Within ML-r2SCAN with hybrid band edges, an a-DyInO3/GaN gate stack (remark: a learned potential made the glass; this method failed a lab check; 4f levels left out) is found to have an electron barrier height of -0.52 eV.

an a-Al0.8Be0.2O1.4/4H-SiC gate stack was studied in ML-r2SCAN with hybrid band edges (remark: a learned potential made the glass; this method failed a lab check), where its electron barrier height equals 1.12 eV.

Within ML-r2SCAN with hybrid band edges, an a-Ta0.9La0.1O1.75N0.44/Si gate stack (remark: a learned potential made the glass; this method failed a lab check) is found to have an electron barrier height of 0.45 eV.

an a-In0.7Mg0.3O1.35/GaN gate stack was studied in ML-r2SCAN with hybrid band edges (remark: a learned potential made the glass; this method failed a lab check), where its electron barrier height equals -1.30 eV.

amorphous As0.5Si0.5O1.64N0.41 on GaN was studied in ML-r2SCAN with hybrid band edges (remark: a learned potential made the glass; this method failed a lab check), where its electron barrier height equals 2.52 eV.

an a-B0.6Sc0.4O1.5/GaN gate stack was studied in ML-r2SCAN with hybrid band edges (remark: a learned potential made the glass; this method failed a lab check), where its electron barrier height equals 3.20 eV.

an a-MgO0.73N0.18/Ge gate stack was studied in ML-r2SCAN with hybrid band edges (remark: a learned potential made the glass; this method failed a lab check), where its electron barrier height equals 1.39 eV.

Within ML-r2SCAN with hybrid band edges, an a-Al0.7Ga0.3O1.5/monolayer WS2 gate stack (remark: a learned potential made the glass; this method failed a lab check) is found to have an electron barrier height of 0.96 eV.

Within ML-r2SCAN with hybrid band edges, an a-Gd0.7Ti0.3O1.65/GaN gate stack (remark: a learned potential made the glass; this method failed a lab check) is found to have an electron barrier height of 1.37 eV.

an a-Ga0.5Si0.5O1.07N0.46/4H-SiC gate stack was studied in ML-r2SCAN with hybrid band edges (remark: a learned potential made the glass; this method failed a lab check), where its electron barrier height equals 0.42 eV.

an a-Tm0.8Ge0.2O1.6/4H-SiC gate stack was studied in ML-r2SCAN with hybrid band edges (remark: a learned potential made the glass; this method failed a lab check; 4f levels left out), where its electron barrier height equals 0.21 eV.

an a-Al2Sr2O5/4H-SiC gate stack was studied in ML-r2SCAN with hybrid band edges (remark: a learned potential made the glass; this method failed a lab check), where its electron barrier height equals 0.57 eV.